# Approximate values from a learned model for known or invented materials (not first-principles results)

We ran ML-r²SCAN+rVV10 with HSE06 band edges on P4/nmm Ba2OTe(001) on I-42d AgInTe2(001) and found that its valence band step from AgInTe2 to Ba2OTe is -0.18 eV.

We ran ML-r²SCAN+rVV10 with HSE06 band edges on F-43m CdS(100) on F-43m GaP(110) and found that its valence band step from GaP to CdS is -0.83 eV.

When the SrSe(100) [Fm-3m]/InVO4(011) [Cmcm] heterojunction is calculated with ML-r²SCAN+rVV10 with HSE06 band edges, the valence band step from InVO4 to SrSe is 2.63 eV.

We ran ML-r²SCAN+rVV10 with HSE06 band edges on the Te2O5(001) [P21]/ZnS(110) [F-43m] heterojunction and found that its valence band step from ZnS to Te2O5 is -2.05 eV.

We ran ML-r²SCAN+rVV10 with HSE06 band edges on the SrZn2As2(0001) [P-3m1]/Rb2PtCl6(111) [Fm-3m] heterojunction and found that its valence band step from Rb2PtCl6 to SrZn2As2 is 2.49 eV.

When the AlGaN2(100) [Pmc21] [wurtzite (11-20)]/CrGeTe3(0001) [R-3] heterojunction is calculated with ML-r²SCAN+rVV10 with HSE06 band edges, the valence band step from CrGeTe3 to AlGaN2 is -1.17 eV.

We ran ML-r²SCAN+rVV10 with HSE06 band edges on the CaO(100) [Fm-3m]/CdTe(110) [F-43m] heterojunction, fit 2 and found that its valence band step from CdTe to CaO is -1.11 eV.

We ran ML-r²SCAN+rVV10 with HSE06 band edges on the LiTaO3(11-20) [R3c]/AlSb(110) [F-43m] heterojunction and found that its valence band step from AlSb to LiTaO3 is -4.41 eV.

When Pmc21 AlInN2(110) [wurtzite (10-10)] on P-3m1 BaMg2P2(10-11) is calculated with ML-r²SCAN+rVV10 with HSE06 band edges, the valence band step from BaMg2P2 to AlInN2 is -1.03 eV.

We ran ML-r²SCAN+rVV10 with HSE06 band edges on Fm-3m ZrO2(111) on R-3 Y6WO12(11-20) and found that its valence band step from Y6WO12 to ZrO2 is -1.36 eV.

When Pmn21 Ag3PSe4(010) on P63/mmc WSe2(0001), fit 2 is calculated with ML-r²SCAN+rVV10 with HSE06 band edges, the valence band step from WSe2 to Ag3PSe4 is -0.57 eV.

We ran ML-r²SCAN+rVV10 with HSE06 band edges on the Cu2ZnSiTe4(001) [I-42m]/KCl(100) [Fm-3m] heterojunction and found that its valence band step from KCl to Cu2ZnSiTe4 is 3.47 eV.